Machine-learning estimates, not calculations

Crystal  Functional  Remark  Result
Fm-3m Pt(111) on P4/nmm ZrS(001)  ML-predicted r²SCAN+rVV10  -  ideal work of separation (W_sep) 3.15 J/m²
SrMg(110) with a NdSb(100) overlayer  ML-predicted r²SCAN+rVV10  -  ideal work of separation (W_sep) 0.92 J/m²
Rh(001) in contact with anti-CdI2-structured Nb2C(01−12)  ML-predicted r²SCAN+rVV10  this method has passed no lab check, and failed one on pairs that react  separation work 4.66 J/m²
La2O2Se(0001) with a NbGe2(10-11) overlayer  ML-predicted r²SCAN+rVV10  this method failed a lab check: work of separation  ideal work of separation (W_sep) 1.11 J/m²